- Mg8Sc7As3Pd15 [P4/mmm, no. 123]: ML-DFT-r2SCAN shear elastic modulus 34.5 GPa
- Au3In13Zn3Sc8Zr2 [P3, no. 143]: ML-DFT-r2SCAN shear elastic modulus 43.5 GPa
- YRu4As12 [Im-3]: ML-DFT-r2SCAN shear elastic modulus 80 GPa
- Sn5InPt3 [C2/m, no. 12]: ML-DFT-r2SCAN shear elastic modulus 30.1 GPa
- Sr4PdIn [P4/mmm]: ML-DFT-r2SCAN shear elastic modulus 13.0 GPa
- Al7Ni3 [Im-3m, no. 229]: ML-DFT-r2SCAN shear elastic modulus 74 GPa
- Pt7La8 [P-3m1, no. 164]: ML-DFT-r2SCAN shear elastic modulus 21.1 GPa
- Sm8Pd7FSb16 [I-4m2]: ML-DFT-PBEsol shear elastic modulus 32.6 GPa
- Bi3Fe4Sc12Sb6P4 [Immm, no. 71]: ML-DFT-r2SCAN shear elastic modulus 45.4 GPa
- Al3Cr [P-1, no. 2]: ML-DFT-r2SCAN shear elastic modulus 64 GPa
- Sr2Ge2Bi [P4/mbm, no. 127]: ML-DFT-r2SCAN shear elastic modulus 23.6 GPa
- RhNi2Nb2 [P4/mbm, no. 127]: ML-DFT-r2SCAN shear elastic modulus 98 GPa
- Mn5Zn2 [I4/mmm, no. 139]: ML-DFT-r2SCAN shear elastic modulus 50 GPa
- Y2TeS2 [Ibca, no. 73]: ML-r2SCAN+rVV10 shear elastic modulus 25.2 GPa
- Ni5CoNb3B4 [P-62c, no. 190]: ML-DFT-r2SCAN shear elastic modulus 132 GPa
- Ti4CuSnC2 [P-6m2]: ML-DFT-r2SCAN shear elastic modulus 82 GPa
- AgBaC [P21/m, no. 11]: ML-DFT-r2SCAN shear elastic modulus 15.4 GPa
- LaO64 [P-43m]: ML-DFT-r2SCAN shear elastic modulus 7.9 GPa
- Zn5Au4Mn [P4/mmm, no. 123]: ML-DFT-r2SCAN shear elastic modulus 27.6 GPa
- Fe5Ti7Sc5MgO30 [R32, no. 155]: ML-DFT-r2SCAN shear elastic modulus 78 GPa
- CaBPRh2C [I4/mmm, no. 139]: ML-DFT-r2SCAN shear elastic modulus 70 GPa
- Y2Sc2AsP3 [P4322]: ML-DFT-r2SCAN shear elastic modulus 64 GPa
- H8RuZn2 [C2/m, no. 12]: ML-DFT-r2SCAN shear elastic modulus 13.9 GPa
- RhY2Si3 [P2/m, no. 10]: ML-DFT-r2SCAN shear elastic modulus 65 GPa